a-SiO2/a-HfO2 (oxide layer: 75% Zr + 25% Ag) | ML-r2SCAN (remark: a learned potential made the glass; this method failed a lab check; the HfO2 is largely crystalline) | V_t shift -0.425 V
a-SiO2/a-HfO2 (oxide layer: 50% Ac + 50% Al) | ML-r2SCAN (remark: a learned potential made the glass; this method failed a lab check; the HfO2 is largely crystalline) | V_t shift -0.337 V
a-SiO2/a-HfO2 (oxide layer: 75% Ac + 25% Tb) | ML-r2SCAN (remark: a learned potential made the glass; this method failed a lab check; the HfO2 is largely crystalline) | V_t shift -0.556 V
amorphous SiO2/HfO2 with a dipole layer of Po oxide (10.9×10¹⁴ cations/cm²) | ML-r2SCAN (remark: a learned potential made the glass; this method failed a lab check; the HfO2 is largely crystalline) | V_t shift -0.844 V
a-SiO2/a-HfO2 (oxide layer: 75% Zr + 25% Nb) | ML-r2SCAN (remark: a learned potential made the glass; this method failed a lab check; the HfO2 is largely crystalline) | V_t shift -0.087 V
amorphous SiO2/HfO2 with a dipole layer of Rb oxide (10.9×10¹⁴ cations/cm²) | ML-r2SCAN (remark: a learned potential made the glass; this method failed a lab check; the HfO2 is largely crystalline) | V_t shift -2.192 V
a-SiO2/a-HfO2 (oxide layer: 75% Ti + 25% Th) | ML-r2SCAN (remark: a learned potential made the glass; this method failed a lab check; the HfO2 is largely crystalline) | V_t shift -0.137 V
a-SiO2/a-HfO2 (oxide layer: 75% V + 25% Gd) | ML-r2SCAN (remark: a learned potential made the glass; this method failed a lab check; the HfO2 is largely crystalline) | V_t shift -0.240 V
a-SiO2/a-HfO2 (oxide layer: 75% Sn + 25% Gd) | ML-r2SCAN (remark: a learned potential made the glass; this method failed a lab check; the HfO2 is largely crystalline) | V_t shift -0.120 V
amorphous SiO2/HfO2 with an oxide layer of 50% Al and 50% Zr, at 10.9×10¹⁴ cations/cm² | ML-r2SCAN (remark: a learned potential made the glass; this method failed a lab check; the HfO2 is largely crystalline) | V_t shift 0.038 V
a-SiO2/a-HfO2 (oxide layer: 75% Pm + 25% Ga) | ML-r2SCAN (remark: a learned potential made the glass; this method failed a lab check; the HfO2 is largely crystalline) | V_t shift -0.436 V
amorphous SiO2/HfO2 with an oxide layer of 75% Sn and 25% Ga | ML-r2SCAN (remark: a learned potential made the glass; this method failed a lab check; the HfO2 is largely crystalline) | V_t shift 0.019 V
amorphous SiO2/HfO2 with an oxide layer of 50% Sc and 50% Ti | ML-r2SCAN (remark: a learned potential made the glass; this method failed a lab check; the HfO2 is largely crystalline) | V_t shift -0.070 V
amorphous SiO2/HfO2 stack with an oxide layer whose cations are 50% europium and 50% tungsten at a combined areal density of 3.6×10¹⁴ cm⁻² | ML-r2SCAN (remark: a learned potential made the glass; this method failed a lab check; the HfO2 is largely crystalline) | V_t shift -0.291 V
a-SiO2/a-HfO2 (oxide layer: 50% Ca + 50% V) | ML-r2SCAN (remark: a learned potential made the glass; this method failed a lab check; the HfO2 is largely crystalline) | V_t shift -0.462 V
a-SiO2/a-HfO2 (oxide layer: 75% Ga + 25% La) | ML-r2SCAN (remark: a learned potential made the glass; this method failed a lab check; the HfO2 is largely crystalline) | V_t shift -0.154 V